Machine-learning estimates, not calculations

[estimated r2SCAN+rVV10] WSe₂(0001) covered by NdPdBi(110): work of separation = 0.53 J/m²
[estimated r2SCAN+rVV10] AlSb(100) covered by TbTe(100) (remark: this method failed a lab check: work of separation): work of separation = 1.11 J/m²
[estimated r2SCAN+rVV10] BeAl₂O₄(100)–Al(111) interface (remark: this method failed a lab check: a work of adhesion's change between two substrates): work of separation = 1.43 J/m²
[estimated r2SCAN+rVV10] P-4m2 AlInAs2(001) [zincblende (100)] on Fd-3m ZnGa2O4(100): work of separation = 1.56 J/m²
[estimated r2SCAN+rVV10] Bi₂O₃(010) covered by TaN(10-11) [P-62m] (remark: this method failed a lab check: work of separation): work of separation = 1.37 J/m²
[estimated r2SCAN+rVV10] BaF₂(110) covered by FeGa₃(101): work of separation = 0.66 J/m²
[estimated r2SCAN+rVV10] CdBr₂(0001) [4H polytype] covered by CoSn₂(110) (remark: this method failed a lab check: work of separation): work of separation = 0.27 J/m²
[estimated r2SCAN+rVV10] HfSi(110) covered by ZrW₂(110): work of separation = 4.75 J/m²
[estimated r2SCAN+rVV10] NaTmS₂(0001) covered by NiSb₂(010) (remark: this method failed a lab check: work of separation): work of separation = 0.38 J/m²
[estimated r2SCAN+rVV10] BaNiO₃(10-10) covered by ScAl₃(111) (remark: this method failed a lab check: work of separation): work of separation = 3.57 J/m²
[estimated r2SCAN+rVV10] P4/mmm BaNb4O6(001) on P63/mmc C(0001): work of separation = 0.78 J/m²
[estimated r2SCAN+rVV10] Ti₂O₃(01-12) covered by Ti₃Ge(101): work of separation = 2.7 J/m²
[estimated r2SCAN+rVV10] TiO₂(100) [P4₂/mnm] covered by AlNbO₄(20-1): work of separation = 0.67 J/m²
[estimated r2SCAN+rVV10] Fm-3m LaH2(111) on P-3m1 TiTe2(0001): work of separation = 1.25 J/m²
[estimated r2SCAN+rVV10] LaCuOSe(100) covered by BaBiO₃(010): work of separation = 1.37 J/m²
[estimated r2SCAN+rVV10] TaN-terminated tungsten carbide-type TaN(10−11)–AgMg(110) interface (remark: this method has passed no lab check, and failed one on pairs that react): work of separation = 2.39 J/m²
[estimated r2SCAN+rVV10] MoB(001) covered by TiB₂(10-12): work of separation = 5.17 J/m²
[estimated r2SCAN+rVV10] NbSb₂(20-1) covered by Ti₅Te₄(110): work of separation = 1.02 J/m²
[estimated r2SCAN+rVV10] BaSnO₃(110) covered by Hf₂S(0001) (remark: this method failed a lab check: work of separation): work of separation = 4.49 J/m²
[estimated r2SCAN+rVV10] Fd-3m LiGa(110) on Immm RbO(011) (remark: this method failed a lab check: work of separation): work of separation = 0.52 J/m²
[estimated r2SCAN+rVV10] KCl(100) covered by Ti₉Se₂(010) (remark: this method failed a lab check: work of separation): work of separation = 0.44 J/m²
[estimated r2SCAN+rVV10] Ca₄P₂O(110) covered by MoC(10-10) (remark: this method failed a lab check: work of separation): work of separation = 1.14 J/m²
[estimated r2SCAN+rVV10] Ta₂O₅(110) covered by FePd(101) (remark: this method failed a lab check: work of separation): work of separation = 1.25 J/m²
[estimated r2SCAN+rVV10] I41/amd Sn(100) on Fm-3m Ni(100): work of separation = 3.18 J/m²